Neither calculated nor measured, every value below is a machine-learned model's estimate of what the named method would find. Some random noise has been added.

Estimated DFT-HSE06 E_bind for neutral pair from neutral constituents (> 0 is attractive) for a La–Al defect pair (La_Si–Al_Si) in Si: 1.19 eV.
For reference, the estimated DFT-HSE06 binding energy E<sub>b</sub> for neutral defects (energy released on pairing) for a vacancy of Ge next to Re on Si's site in zinc-blende SiGe (F-43m, an ordered alloy) is about 2.31 eV.
Modelling a defect pair of a fluorine-for-germanium substitution and an interstitial lithium atom in zinc-blende SiGe (F-43m, an ordered alloy) with estimated DFT-HSE06, one finds that the pairing energy (neutral pair from neutral constituents, isolated defects minus complex) is about 1.7 eV.
The estimated DFT-HSE06 functional places the pair binding energy (positive = bound) for neutral pair from neutral constituents for Sc on Si's site next to interstitial C in zinc-blende SiGe (F-43m, an ordered alloy) at 1.0 eV.
Modelling Sb on Si's site next to interstitial Fe in zinc-blende SiGe (F-43m, an ordered alloy) with estimated DFT-HSE06, one finds that the E$_{bind}$ (energy cost of separating the pair) for neutral pair from neutral constituents is 0.00 eV.
